Surrogate-model predictions

{"formula": "YZn(100) grown on Pt(111)", "xc": "ML-r2SCAN+rVV10", "work of separation W_sep [J m-2]": 4.95}
{"formula": "InGaP2(112) [zincblende (110)] grown on ZnF2(100)", "xc": "ML-r2SCAN+rVV10", "work of separation W_sep [J m-2]": 0.81}
{"formula": "Hf(10-11) grown on AgGaTe2(110)", "xc": "ML-r2SCAN+rVV10", "remark": "this method failed a lab check: work of separation", "work of separation W_sep [J m-2]": 2.3}
{"formula": "WB2(0001) grown on LuIr2(111)", "xc": "ML-r2SCAN+rVV10", "work of separation W_sep [J m-2]": 5.93}
{"formula": "ZrRh3(100) grown on Cu2ZnGeSe4(001)", "xc": "ML-r2SCAN+rVV10", "remark": "this method failed a lab check: work of separation", "work of separation W_sep [J m-2]": 2.42}
{"formula": "P3121 Se(10-10) on Fm-3m K2S(111)", "xc": "ML-r2SCAN+rVV10", "work of separation W_sep [J m-2]": 0.34}
{"formula": "P6/mmm YCu5(10-10) on I-42d ZnGeP2(110)", "xc": "ML-r2SCAN+rVV10", "remark": "this method failed a lab check: work of separation", "work of separation W_sep [J m-2]": 2.33}
{"formula": "CoGe(100) grown on V3Si(100)", "xc": "ML-r2SCAN+rVV10", "work of separation W_sep [J m-2]": 3.95}
{"formula": "V3S(110) grown on Pd16S7(110)", "xc": "ML-r2SCAN+rVV10", "work of separation W_sep [J m-2]": 3.09}
{"formula": "C2/m CuAl(11-2) on P21/m HfS3(001)", "xc": "ML-r2SCAN+rVV10", "remark": "this method failed a lab check: work of separation", "work of separation W_sep [J m-2]": 0.92}
{"formula": "SrPd2(100) grown on YIr2(110)", "xc": "ML-r2SCAN+rVV10", "work of separation W_sep [J m-2]": 2.86}
{"formula": "YBO3(100) grown on ThNiSn(110)", "xc": "ML-r2SCAN+rVV10", "work of separation W_sep [J m-2]": 1.97}
{"formula": "Ni3S2(10-11) grown on PbS(110)", "xc": "ML-r2SCAN+rVV10", "remark": "this method failed a lab check: work of separation", "work of separation W_sep [J m-2]": 1.04}
{"formula": "Fm-3m PbSe(100) on Fdd2 Ba3P4(110)", "xc": "ML-r2SCAN+rVV10", "work of separation W_sep [J m-2]": 0.67}
{"formula": "PaIr3(100) grown on trigonal La2O3(0001)", "xc": "ML-r2SCAN+rVV10", "remark": "this method failed a lab check: work of separation", "work of separation W_sep [J m-2]": 1.76}
{"formula": "P3112 V6C5(0001) on Pm-3m SrTl(111)", "xc": "ML-r2SCAN+rVV10", "work of separation W_sep [J m-2]": 2.19}